A fitted model's guesses for real and hypothetical materials:

ML-r2SCAN run on strontium yttrium iridium sulfide Sr2YIrS5 (#36) finished: vibrational free energy at 1000 K = -373 meV per atom
ML-r2SCAN+U run on Fr2NaCoF6 (Immm) finished: vibrational free energy at 1000 K = -375 meV per atom
ML-r2SCAN run on hafnium niobium carbide Hf5NbC5 (#12) finished: vibrational free energy at 1000 K = -240 meV per atom
ML-r2SCAN+rVV10 run on magnesium manganese cadmium sulfide Mg4Mn2Cd6S13 (#44) finished: vibrational free energy at 1000 K = -371 meV per atom
ML-r2SCAN run on ZrVO4Cl (#12) finished: vibrational free energy at 1000 K = -236 meV per atom
ML-r2SCAN run on NaIn2F7 (Cmmm) finished: vibrational free energy at 1000 K = -311 meV per atom
ML-r2SCAN+rVV10 run on lutetium copper zinc telluride LuCuZnTe3 (#160) finished: vibrational free energy at 1000 K = -498 meV per atom
ML-r2SCAN+U run on zinc cobalt vanadium oxide ZnCo2V2O8 (#142) finished: vibrational free energy at 1000 K = -203 meV per atom